Machine-learning estimates, not calculations

Crystal  Functional  Remark  Ideal work of separation [J/m2]
hexagonal La (0001) on CaGe2O5 (100)  ML-estimated r2SCAN+rVV10  this method failed a lab check: work of separation  2.88